ZnFeAl₂Te₆ [R3̄m] was studied in ML-r2SCAN+rVV10 (remark: without LO-TO splitting), where its highest Γ-point phonon frequency equals 302 cm-1.
LaTaN₂ [R3̄m] was studied in ML-GGA-PBEsol, where its resistivity ρ at 300 K equals 27.6 μΩ-cm.
In₀.₃₁₂₅Al₀.₂₅Ga₀.₄₃₇₅As/ZnMgSe (37.5% Zn), pseudomorphic on InP(110) was studied in ML-HSE06 + spin-orbit coupling (remark: this method failed a lab check), where its conduction band offset ΔE_c (positive if lower in In₀.₃₁₂₅Al₀.₂₅Ga₀.₄₃₇₅As) equals 0.46 eV.
melt-quenched amorphous In₀.₃₆Y₀.₃₃Al₀.₃₁O₀.₆N₀.₆ was studied in ML-r2SCAN+rVV10 (remark: a learned potential made the glass), where its density equals 5.25 g/cm3.
Within ML-r²SCAN, a (321) slab of Y₄FeGa₁₂ [Im3̄m] is found to have a workfunction of 3.94 eV.
Within ML-r²SCAN, Ra₂SrBe₂ZnH₁₂ [I4₁/a] (temperature: 300) is found to have a κ_L (avg., isotopically pure, 300 K, r2SCAN-BTE) of 1.91 W/(m·K).
Within ML-r²SCAN, melt-quenched amorphous Bi₈₁H₁₉ (at.%, 2.302 g/cc) (remark: a learned potential made the glass) is found to have a zero-frequency dielectric constant of 26.8.
Within ML-r2SCAN+rVV10, amorphous Ti72B28 at 2.273 g/cm³ (remark: a learned potential made the glass) is found to have an elastic modulus (E) of 155 GPa.
Within ML-r²SCAN, a FeGe/AlSb(001) stack is found to have an interfacial energy σ of 1.45 J/m².
a NiB/β-Ga₂O₃(001) stack was studied in ML-r²SCAN, where its interfacial energy σ equals 1.25 J/m².
Within ML-r2SCAN with HSE06 band edges, a N substitutional on S (NS) in Ag₂CdSiSe₂S₂ [C2] (remark: further charges may be stable) is found to have a (-/0) thermodynamic transition level above the valence band edge of 0.49 eV.
Within ML-r²SCAN, Sc₂CF₂ [P3̄m1] is found to have an ε_s of 27.5.
Ca₄Ga [Pm3̄m] was studied in ML-r²SCAN, where its plasma frequency ω_p equals 2.86 eV.
BaY₄Ge₃Si₂O₁₇ [P2₁/m] was studied in ML-HSE, where its formation enthalpy equals -2.94 eV/atom.
A (100) slab of K₂NpW₃F₂₁ [P2₁/c] (from the bulk band edges) was studied in ML-HSE, where its ionisation energy equals 6.65 eV.
Lu₂(C₃Pt₂O₆)₃·6H₂O [R32] was studied in ML-r2SCAN+rVV10, where its shear modulus μ equals 16.2 GPa.
Within ML-r²SCAN, fluorine in iridium at 550 K is found to have a free energy of solute segregation to grain boundaries of -1.56 eV.
Within ML-r2SCAN+rVV10, rhombohedral ScAlCO(011̄2) on a cubic pyrochlore Ca₂Ta₂O₇(110) substrate, coincidence cell 3 (remark: this method failed a lab check) is found to have a separation work of 1.24 J/m².
Within ML-r2SCAN+rVV10 with HSE06 band edges, IrTe₂/monolayer BiOBr (remark: this method failed a lab check) is found to have an n-type SBH of 0.17 eV.
Within ML-r²SCAN, IrSn2 on AlN(0001) is found to have an interfacial energy σ of 2.21 J/m².
Within ML-r²SCAN, CeCu₂Ag [P4/mmm] is found to have a compression modulus of 81 GPa.
Within ML-r2SCAN with HSE06 band edges, WRh3 on SiGe(110) (remark: this method failed a lab check) is found to have an n-type SBH of 0.76 eV.
Gd₆Zn₂₃ [Fm3̄m] was studied in ML-r2SCAN+rVV10, where its formation enthalpy equals -0.35 eV/atom.
CeHf₃Ti₇N₈ [R3̄m] was studied in ML-r2SCAN+rVV10, where its formation enthalpy equals -1.77 eV/atom.
Within ML-r²SCAN, Li in Rh at 400 K is found to have a free energy of solute segregation to grain boundaries of -0.31 eV.
Within ML-r2SCAN+U and HSE06, CaCoVF₆ [P312] is found to have a high-frequency dielectric constant ε_∞ of 2.20.
Ba2CuSb2 [P-1] was studied in ML-HSE, where its predicted bandgap energy equals 0.35 eV.
Within ML-r2SCAN with HSE06's shift, amorphous Sb25Se49S26 (remark: a learned potential made the glass; this method failed a lab check) is found to have a predicted Tauc band gap of 1.32 eV.
Within ML-r²SCAN, a (110) slab of Co₂FeAl [Fm3̄m] is found to have a r²SCAN adsorption energy of H₂O of -0.57 eV.
Within ML-r2SCAN+rVV10 with HSE06 band edges, a film of rhombohedral LiRhO₂(0001) on tetragonal CuInS₂(110) is found to have a valence band offset ΔE_v (positive if lower in CuInS₂) of -0.20 eV.
MgBe2WO6 [P2] (at 300 K) was studied in ML-r²SCAN, where its κ_lat without phonon-isotope scattering equals 8.8 W/(m·K).
Within ML-r2SCAN with HSE06 band edges, TiNi on AlGaSb2(110) (remark: this method failed a lab check) is found to have an n-type SBH of 0.30 eV.